Estimates for ideal, clean interfaces

1. La(001) on top of MgSiN2(100) (β-NaFeO2 structure): surrogate r²SCAN+rVV10 (remark: this method failed its lab check) work of separation 2.04 J/m²
2. MgAu(110) (Pm-3m)/NbAs2(20-1) (C2/m) stack: surrogate r²SCAN+rVV10 work of separation 1.82 J/m²